Estimates for ideal, clean interfaces

When the Ca(111)/ζ-Fe2N-structured Mo2C(101) interface is calculated with ML-estimated r²SCAN+rVV10 (remark: this method has passed no lab check, and failed one on pairs that react), the ideal work of separation is 2.43 J m-2.
When the Tl(0001)/Nb-ended 211 MAX-structured Nb2AlC(0001) interface is calculated with ML-estimated r²SCAN+rVV10 (remark: this method has passed no lab check, and failed one on pairs that react), the ideal work of separation is 2.4 J m-2.